ML-r²SCAN gives La4MnS7 (space group Cm) a mean electron mass of 0.68 m_e.
ML-r2SCAN+U predicts that Ba3Nb5O14N (space group C2) has a mean electron mass of 0.87 m_e.
ML-r2SCAN+U predicts that BaBi(AsO4)ClF (space group P21/c) has a mean electron mass of 1.03 m_e.
ML-r2SCAN+rVV10 gives C14F15Cl2HgN3 (space group P-1) a mean electron mass of 4.6 m_e.
ML-r²SCAN predicts that K3Ni2IrO6 (space group P-1) has a mean electron mass of 9.9 m_e.
ML-r2SCAN+U+rVV10 predicts that TlGe2VCl8 (space group P-1) has a mean electron mass of 10.8 m_e.
ML-r²SCAN gives Ca2Cu(BO3)2 (space group P1) a mean electron mass of 12.7 m_e.
ML-r2SCAN+rVV10 predicts that Ag2ReH6 (space group R-3) has a mean electron mass of 0.75 m_e.
ML-r2SCAN+U predicts that Sr3Ta6V2RuO24 (space group P-1) has a mean electron mass of 8.7 m_e.
ML-r²SCAN gives CoNi2Mo3O9 (space group R-3m) a mean electron mass of 7.1 m_e.
ML-r2SCAN+rVV10 gives KReO2F4 (space group P-421m) a mean electron mass of 28 m_e.
ML-r2SCAN+rVV10 predicts that Na4BaSb2 (space group R-3m) has a mean electron mass of 0.32 m_e.